Surrogate-model predictions

estimated r2SCAN+rVV10 predicts that I4/mmm La2BiO2(103) on top of Fm-3m PtIn2(110) has a W_sep of 1.1 J m⁻².